Neural-network predictions for possibly hypothetical materials (not simulated directly)

compound; symmetry; case; functional; result
C24H30Br4N4O2; P-1; -; ML-r²SCAN+rVV10; effective mass of electrons 6.0 m0
CaBe(TeO3)2; C2/c; calculated at 300 K; ML-r²SCAN; isotopically pure κph 2.04 W m⁻¹ K⁻¹